Machine-learning estimates, not calculations

## Ti2GaC(0001)/MgPd(111) stack
ML-estimated r²SCAN+rVV10 results
W_sep: 3.59 J m⁻²

## Fm-3m Ag(100) on Pm-3m MgPd(100)
ML-estimated r²SCAN+rVV10 results
W_sep: 2.45 J m⁻²

## lanthanum yttrium oxide (110)/magnesium orthogermanate (111) stack
ML-estimated r²SCAN+rVV10 results
W_sep: 2.58 J m⁻²

## Pm-3m ZrIr3(100) on Fm-3m CaSe(100)
ML-estimated r²SCAN+rVV10 results
remark: this method failed a lab check: work of separation
W_sep: 1.69 J m⁻²

## B-type pentoxide-structured niobium pentoxide (100) with a palladium(001) overlayer
ML-estimated r²SCAN+rVV10 results
remark: this method failed a lab check: a work of adhesion's change between two substrates
W_sep: 1.19 J m⁻²

## niobium disilicide (10-10)/Ti5Al2C3(0001) stack
ML-estimated r²SCAN+rVV10 results
W_sep: 4.01 J m⁻²

## silicon nitride (10−10) (β-silicon nitride type) with a strontium(111) overlayer
ML-estimated r²SCAN+rVV10 results
remark: this method failed its lab check
W_sep: 1.42 J m⁻²

## F-43m ZnSe(110) on Pm-3m SrTiO3(100)
ML-estimated r²SCAN+rVV10 results
W_sep: 0.56 J m⁻²